Neural-network predictions for known or invented materials:

With ML-HSE06, we obtain for trigonal Th3GaIn2CsSe3 (P-3m1) a predicted band gap E_g of 0.00 eV.

Calculations on Ta4Mn3Si2Te6Se12 (P4mm) with ML-HSE06 yield a predicted band gap E_g of 0.00 eV.

With ML-HSE06, we obtain for CdMn3Co8O16 (R3m) a predicted band gap E_g of 2.79 eV.

With ML-HSE06, we obtain for triclinic Tl3RbK8N4O12 (P-1) a predicted band gap E_g of 2.60 eV.

Calculations on AgMgPO4 (P-1) with an ML model of an optimally tuned hybrid with spin-orbit coupling yield a predicted band gap E_g of 5.39 eV.

With ML-HSE06, we obtain for cubic TaHf3C3N (Pm-3m) a predicted band gap E_g of 0.00 eV.

With ML-HSE06, we obtain for rhombohedral GdLaH2Br4 (R3m) a predicted band gap E_g of 4.71 eV.

With ML-HSE06, we obtain for orthorhombic lead zirconium sulfide PbZrS3 (Pnma) a predicted band gap E_g of 1.85 eV.

With ML-HSE06, we obtain for tetragonal neodymium bismuth manganese oxide Nd2BiMnO6 (I4mm) (remark: 4f levels left out) a predicted band gap E_g of 1.83 eV.

Calculations on Ca6La14BeSn7O42 (R3) with ML-HSE06 yield a predicted band gap E_g of 5.36 eV.

Calculations on monoclinic potassium barium indium phosphide KBaInP2 (C2/m) with ML-HSE06 yield a predicted band gap E_g of 1.48 eV.

Calculations on rhombohedral barium niobium molybdenum oxide Ba2NbMoO6 (R3c) with ML-HSE06 yield a predicted band gap E_g of 1.40 eV.

Calculations on monoclinic LaSc3CoMgS8 (P2_1/m) with ML-HSE06 yield a predicted band gap E_g of 1.95 eV.

With ML-GW (G₀W₀@HSE06), we obtain for Y2Te5 (C2/m) a predicted band gap E_g of 0.96 eV.

With ML-HSE06, we obtain for trigonal PdZr5Hf6Sr12O36 (P-3m1) a predicted band gap E_g of 3.96 eV.

With ML-HSE06, we obtain for C4H8Cl4Br3O2P3 (Cc) a predicted band gap E_g of 5.61 eV.